Surrogate-model predictions for real and hypothetical materials.

We ran ML-r²SCAN on Dy2MoO6 (I-42m) and found that its electron effective mass is 3.4 m0.
When BaLaAs5W2 (P63mc) is calculated with ML-r2SCAN+rVV10, the elastic shear modulus is 29.9 GPa.
We ran an ML model of a learned potential on amorphous Te oxynitride with 20% N and found that its density ρ is 4.73 g/cm3.
We ran ML-r²SCAN on Pb4SrRb2Se5S (Pm) and found that its hole effective mass is 0.50 m0.
We ran ML-r²SCAN on MnScZrS3 (manganese scandium zirconium sulfide) (Cmcm) and found that its incompressibility is 80 GPa.
When non-crystalline MgAlGeOx (Mg:Al:Ge = 45:43:12) is calculated with ML-r2SCAN+rVV10 (remark: a learned potential made the glass), the Young's modulus E is 127 GPa.
When Mg24AlSiSn3Pt3 (Fm-3m) is calculated with ML-r²SCAN, the Drude plasma frequency is 3.45 eV.
When tetragonal ZnSnP2(100) with a monoclinic La2SiO5(010) overlayer is calculated with ML-r2SCAN+rVV10 (remark: this method failed a lab check), the interface separation energy is 0.71 J/m^2.
We ran ML-r2SCAN+rVV10 on PdSe2 monolayer on a NbS2 electrode and found that its unrelaxed interfacial cleavage energy is 0.33 J/m^2.
When TaZnO3F (P-1) is calculated with ML-HSE, the predicted energy gap is 6.14 eV.
When CaCoPd2O6 (calcium cobalt palladium oxide) (C2/c) is calculated with ML-HSE, the predicted energy gap is 1.95 eV.
When Mo-terminated cubic perovskite-type SrMoO3(001) with an Ag(111) overlayer is calculated with ML-r2SCAN+rVV10 (remark: this method failed a lab check), the work of interfacial separation per unit area is 1.26 J/m^2.
When a (110) slab of NiCo8Fe7Sb7S (F-43m) is calculated with ML-RPBE, the Ead of H using RPBE is -0.55 eV.
When the Si_N + N_Si antisite pair in NSi2 (Cmcm) (charge: 0) is calculated with ML-r²SCAN, the total energy change on exchanging the positions of two nearby atoms is 4.33 eV.
When Tb2LiGe2 (P4/mbm) is calculated with ML-r²SCAN, the elastic shear modulus is 51 GPa.
When an amorphous SiO2/HfO2 stack with an oxide layer whose cations are 50% silver and 50% tungsten is calculated with ML-r²SCAN (remark: a learned potential made the glass; this method failed a lab check; the HfO2 is largely crystalline), the threshold voltage shift ΔVth is -0.679 V.